Estimates for ideal, clean interfaces

[ML-r2SCAN+rVV10] film of Sn (100) on NaCl (001) (remark: this method failed a lab check: a work of adhesion's change between two substrates): work of separation = 0.28 J/m²